{"formula": "P42/mnm SnO2(100) on R3m InSe(0001)", "xc": "ML-r²SCAN+rVV10", "remark": "this method failed a lab check", "work per unit area to separate the interface into two free surfaces [J m⁻²]": 0.26}
{"formula": "F-43m AgI(100)/Fm-3m Ir(110) interface", "xc": "ML-r²SCAN+rVV10", "remark": "this method failed a lab check", "work per unit area to separate the interface into two free surfaces [J m⁻²]": 1.84}
{"formula": "P6/mmm LaCu2(10-11)/Cm InGa3N4(010) [wurtzite (11-20)] interface", "xc": "ML-r²SCAN+rVV10", "remark": "this method failed a lab check", "work per unit area to separate the interface into two free surfaces [J m⁻²]": 2.35}
{"formula": "I4/mmm OsAl2(001)/I-4 Cu2ZnSnS4(100) interface", "xc": "ML-r²SCAN+rVV10", "remark": "this method failed a lab check", "work per unit area to separate the interface into two free surfaces [J m⁻²]": 1.95}
{"formula": "P4/mmm CoPt(001)/Fm-3m YSe(100) interface", "xc": "ML-r²SCAN+rVV10", "remark": "this method failed a lab check", "work per unit area to separate the interface into two free surfaces [J m⁻²]": 2.75}
{"formula": "I4/mcm Fe2B(101)/P6_3mc AlN(11-20) interface", "xc": "ML-r²SCAN+rVV10", "remark": "this method failed a lab check", "work per unit area to separate the interface into two free surfaces [J m⁻²]": 2.21}
{"formula": "I4/mmm La2O2Te(101)/Ia-3 Gd2O3(110) interface", "xc": "ML-r²SCAN+rVV10", "remark": "this method failed a lab check", "work per unit area to separate the interface into two free surfaces [J m⁻²]": 1.29}
{"formula": "P2_1/m TaS3(10-1)/Fm-3m NaI(100) interface", "xc": "ML-r²SCAN+rVV10", "remark": "this method failed a lab check", "work per unit area to separate the interface into two free surfaces [J m⁻²]": 0.22}